Machine-learning estimates, not calculations

When Pm-3m TbZn(110) on R-3 Mo3Te4(01-12) is calculated with estimated r²SCAN+rVV10, the W_sep is 1.86 J/m^2.